Task: estimate the ML-HSE06 on a learned potential's paths result for Mg hopping between interstitial positions in ordered MgSe₀.₈₇₅S₀.₁₂₅ (F4̄3m, cubic) (ion charge: 2, path: the easiest).
Answer: migration barrier 1.02 eV

Task: estimate the ML-r2SCAN+rVV10 with HSE06 band edges result for 1L-MoS₂/Ti(101̄1) (remark: this method failed a lab check).
Answer: electron barrier 1.01 eV

Q: What does ML-PBEsol+U give for CaMo₂O₄ (Fd3̄m, cubic)?
A: The electronic permittivity is 4.78.

Q: What does ML-r2SCAN+rVV10 give for a neutral Sb vacancy in Sb (R-3m) (Sb-rich)?
A: The formation energy is 1.30 eV.

Q: What does ML-r2SCAN give for Sr₂Ir₄HfSb₃ (Imm2, orthorhombic)?
A: The plasma frequency is 2.52 eV.

Q: What does ML-r2SCAN give for Ni₉Ga₂As (P4/mmm, tetragonal)?
A: The plasma frequency is 2.23 eV.

Task: estimate the ML-r2SCAN+rVV10 result for non-crystalline Ba-Sr-B-O (cation ratio Ba:Sr:B = 61:29:10) (remark: a learned potential made the glass).
Answer: Young's modulus 39.6 GPa

Task: estimate the ML-r2SCAN result for TaFeRh₆ (P4/mmm, tetragonal).
Answer: plasma frequency 4.88 eV

Task: estimate the ML-r2SCAN result for Al₂Si₃ (P2₁/c, monoclinic).
Answer: estimated band gap 0.00 eV

Q: What does ML-r2SCAN with HSE06 band edges give for the Y₂C/β-Ga₂O₃(010) contact (remark: this method failed a lab check)?
A: The electron barrier is 0.08 eV.

Task: estimate the ML-r2SCAN+rVV10 result for K₂Sr₂BiSb (P4mm, tetragonal) (remark: without LO-TO splitting).
Answer: highest zone-center phonon frequency 138 cm-1

Task: estimate the ML-HSE06 result for the (110) GeBiSbSe₄ surface (P422, tetragonal) (from the bulk band edges).
Answer: ionization energy 5.09 eV

Q: What does ML-r2SCAN+rVV10 give for Cs2Sn3S4 (Fmmm) (remark: without LO-TO splitting)?
A: The highest zone-center phonon frequency is 324 cm-1.

Q: What does ML-r2SCAN give for Zr₃NiSi₃ (C2/m, monoclinic)?
A: The bulk modulus is 160 GPa.

Task: estimate the ML-r2SCAN+rVV10 with HSE06 band edges result for tetragonal Sr₃Ti₂O₇(001) on a cubic MgS(100) substrate.
Answer: valence offset (film less substrate) -1.52 eV

Task: estimate the ML-r2SCAN result for the (110) FeSn₂ surface (I4/mmm, tetragonal).
Answer: work function 4.33 eV